Rough figures, taken from calculations and perturbed at random.

The approximate r²SCAN (Ansatz, on a learned potential's structure, mesh ang: 24, spin orbit: True) value of the segregation energy per defect for the Ir Σ11(113) grain boundary with P substituted at the tight site is -1.19 eV.
For Cl as an interstitial at the interface of Si0.5Ge0.5 on Si(001) (1.69×10¹⁴ per cm²) (remark: the alloy is an ordered stand-in), approximate HSE06 hybrid DFT gives the E_seg (relative to bulk Si0.5Ge0.5) as -0.09 eV.
For reference, the approximate r²SCAN+rVV10 with HSE06 band edges valence band step from the substrate to the film for R-3m Ba3V2O8(0001) on Pnma LaYO3(110) is -1.7 eV.
Going by approximate r2SCAN meta-GGA, the valence band step from Ge to Si0.5Ge0.5 for the Si0.5Ge0.5-on-Ge(001) heterojunction (remark: the alloy is an ordered stand-in) should be about 0.0 eV.
The approximate HSE06+SOC number for the valence band step from the second layer to the first layer of the junction between Zn0.6875Cd0.3125Se and Zn0.875Cd0.125S0.75Te0.25, pseudomorphic on GaAs(001) is -0.22 eV.
Next is the V_{S}–Cl_{S} complex in molybdenite (MoS2) (P6_3/mmc, #194), where approximate HSE06 hybrid DFT puts the pairing energy (isolated defects minus complex) for neutral pair from neutral constituents at 0.71 eV.
The Em (3D) that approximate r2SCAN meta-GGA assigns to magnesium hopping between interstitial positions in wurtzite GaN (+2 charge state) is 2.1 eV.
The approximate r2SCAN meta-GGA data give the ε(2-/0) − Ev for Ge on Al's site next to Mg on Al's site in α-Al2O3 (R-3c) as 5.23 eV.
The approximate HSE06 hybrid DFT value of the pairing energy (isolated defects minus complex) for neutral pair from neutral constituents for the Li_{Ga}–Be_{Ga} complex in hexagonal GaN (remark: the host may rearrange around Be_Ga–Li_Ga(0)) is 1.04 eV.
Estimated pairing energy (isolated defects minus complex) for neutral pair from neutral constituents for the Si_{C}–P_{C} complex in 4H-SiC (approximate HSE06 hybrid DFT): -0.36 eV.
In the approximate HSE06 hybrid DFT description of the H_{i}–Sn_{Si} complex in c-Si, the metastable Ec − ε(0/1+) is 0.22 eV.
Using approximate HSE06 hybrid DFT, we find that the pairing energy (isolated defects minus complex) for neutral pair from neutral constituents for the V_{Si}–P_{Ge} complex in zinc-blende Si0.5Ge0.5 (F-43m, #216, atomically ordered alloy) is about 1.9 eV.
We consider the IrTe2/ML PtS2 junction (remark: this method failed a lab check: a barrier's change between two contacts, against spectra), for which the approximate r²SCAN+rVV10 with HSE06 band edges electron Schottky barrier is about 1.07 eV.
The segregation energy per defect for a Σ7 (123) CSL boundary in rhodium with solute F in interstitial void 1, according to approximate r2SCAN meta-GGA, is about -1.56 eV.
Checked the approximate HSE06 hybrid DFT Em (3D) for arsenic hopping between interstitial positions in zinc-blende ZnSe (+1 charge state) and got 0.03 eV.
Here the Em (3D) for hafnium hopping between interstitial positions in zinc-blende GaSb (+1 charge state, unpaired electrons: 3) (remark: If the spin changes on the way, to 1 unpaired electrons, the barrier in r2SCAN could be as low as 1.19 eV) is given by approximate HSE06 hybrid DFT as 1.91 eV.
System: Ge2As2Te5(0001) on a ferroelectric orthorhombic HfO2(100) substrate; functional: approximate r²SCAN+rVV10 with HSE06 band edges; valence band step from the substrate to the film: about 3.66 eV.
The entry for the Mo Σ17(410) GB (configuration 2) with C interstitials in positions 1 and 2 and O substituting for Mo at the compressed site records the approximate r2SCAN meta-GGA segregation energy per defect as about -2.2 eV.
